Estimates, from a fitted model

For each compound: ML-estimated E_g [electron-volts]; ML-estimated incompressibility [gigapascals]
InAu2Se4Br: 1.11 28.2
LaBSe3: 2.12 49.1
MgSnN1.8O0.2: 2.35 140
BeCLi2: 1.68 68
KInSi2Se6: 2.39 23.2
Cd0.01Hg0.99S: 1.76 27.2
Sr2MgBr2O2: 5.23 54
Ho0.05Bi0.95P3O9: 4.81 51
TlCr5O8 (C2/m): 2.24 166
Cu1.85Zn0.66Cd0.44SiS3.9Se0.2: 2.67 88
CuNiO2: 1.72 148
Sr2Zn0.76Ni0.24TeO6: 4.04 137
Ge2SO: 1.86 32.5
RbK2P: 1.12 17.6
Ba2SrH6: 3.52 32.9
GaTlAg2S3 (Pnma, orthorhombic): 1.97 37.2